Machine-learning estimates for possibly hypothetical materials:

ML-r2SCAN+rVV10 gives Na₂B₄N₅H in #62 a pressure derivative of the band gap of 56 meV/GPa.

ML-r²SCAN gives HfZr7O16 in P4/nmm (at 300 K) a median group velocity of heat-carrying phonons of 3.62 km s⁻¹.

ML-r2SCAN+rVV10 predicts that TaCuAg4Se2 in P2/m has a magnitude of the spin polarization at the Fermi level of 2.5 %.

ML-r²SCAN gives Sc4Ga5In in P4/mmm an elastic modulus (E) of 90 GPa.